Estimates, from a fitted model

For each compound: ML-estimated bulk modulus [GPa]; ML-estimated total thermal conductivity [W/(cm K)]; ML-estimated formation enthalpy [eV per atom]
MnPtO2: 187 0.71 -1.38
Sr2NiTe3O10: 75 0.0146 -1.82
KZn(NH2)3: 22.1 0.0257 -0.31
Li2Zr8Ni4Mo2N3: 161 0.065 -0.81
La2ScZnO6: 150 0.0304 -3.41
NiClF: 40.9 0.051 -1.60
Ta0.08Al0.88Ni2.128Os0.912: 233 0.164 -0.31
Pr0.08Er1.92OS2: 102 0.0198 -2.94